Neural-network predictions for possibly hypothetical materials:

intermetallic Nb8Pd2In (C2/m) by ML-r2SCAN → elastic stiffness constant C33 253 GPa
Zn2MnSr2As2O2 (I4/mmm) by ML-r2SCAN → elastic stiffness constant C33 90 GPa
intermetallic La3RuAg2 (P2/m) by ML-r2SCAN → elastic stiffness constant C33 75 GPa
Pt12Mo2Ni5Fe2Zn (P4/mmm) by ML-r2SCAN → elastic stiffness constant C33 336 GPa
intermetallic Co4PdGa5 (P4/mmm) by ML-r2SCAN → elastic stiffness constant C33 239 GPa
scandium iridium oxide (Sc2Ir7O18) (P-1) by ML-r2SCAN → elastic stiffness constant C33 319 GPa
Ta5W5Mo2 (P4/mmm) by ML-r2SCAN → elastic stiffness constant C33 411 GPa
nickel potassium selenide (NiKSe) (Pmn21) by ML-r2SCAN → elastic stiffness constant C33 53 GPa